Neural-network predictions for known or invented materials

Calculations on MnZn3S4 in P-43m, No. 215 with ML-r2SCAN meta-GGA yield a bulk over shear modulus of 2.41.
Calculations on CoZn2ClO6 in C2/c, No. 15 with ML-r2SCAN+U yield a vibrational free energy (298 K) of 49 meV/atom.
Calculations on PbRbClO6 in P6_222, No. 180 (300 K) with ML-r2SCAN meta-GGA yield a frequency below which heat is carried (90%) of 158 cm-1.
Calculations on InCd2Sc3O8 in Cc, No. 9 (300 K) with ML-r2SCAN meta-GGA yield a frequency below which heat is carried (50%) of 48.9 cm-1.
With ML-r2SCAN meta-GGA, we obtain for Ti3La6O2 in C2/m, No. 12 a least unscreened plasma energy over polarisations of 1.68 eV.
Calculations on SrSeO4 in Cmcm, No. 63 with ML-r2SCAN meta-GGA yield a highest phonon frequency of 957 cm-1.
With ML-r2SCAN + SOC, we obtain for NiNb2KAs4N11 in Cm, No. 8 a valence spin splitting coefficient α of 0.0912 eV Å.
With ML-r2SCAN meta-GGA, we obtain for AlMg3As3 in Pnma, No. 62 a distance to the next conduction band of 0.07 eV.